Calculated results with some random noise added

HfZrO4 (hafnium zirconium oxide) in Pc, complex of a Ta dopant on a Hf site and an Y dopant on a Zr site (TaHf–YZr), alloy in an ordered configuration by approximate hybrid DFT (HSE06) → Eb (EF = Ev + Eg/2, energy cost of separating the pair) 0.16 eV
cassiterite (SnO2), complex of a N dopant on an O site and a Zn dopant on a Sn site (NO–ZnSn) by approximate hybrid DFT (HSE06) → Eb (neutral defects, energy cost of separating the pair) 2.05 eV
wurtzite GaN, complex of a Sn dopant on a Ga site and interstitial N (Sn_Ga–N_i) by approximate hybrid DFT (HSE06) → Eb (n-type limit, EF = Ec, energy cost of separating the pair) 0.21 eV
bixbyite In2O3 in Ia-3, Zn on In's site next to a vacancy of In by approximate hybrid DFT (HSE06) (remark: the host may rearrange around Zn_In–v_In(0)) → Eb (neutral defects, energy cost of separating the pair) 1.99 eV